ML estimates for materials that may not exist (not simulated directly):

formula & space group & system & functional & remark & result \\
\hline
a-C:H (61 at.% H, 1.698 g/cm3) & - & - & ML-r2SCAN+rVV10 & a learned potential made the glass & formation energy -0.09 eV/atom \\
RaAg$_2$O$_2$ & I4$_1$/amd & substitutional Si on the O site & ML-r2SCAN with HSE06 band edges & further charges may be stable & (+1/0) CTL above the VBM 1.56 eV \\
amorphous Ti81Sr19 oxide & - & - & ML-r2SCAN with HSE06's shift & a learned potential made the glass; this method failed a lab check & predicted Tauc gap 4.18 eV \\
Sc3Co5B2 & P4/mbm & B and Co on each other's sites, charge: 0 & ML-DFT (r2SCAN) & - & energy required to interchange two atoms on nearby lattice sites 2.33 eV \\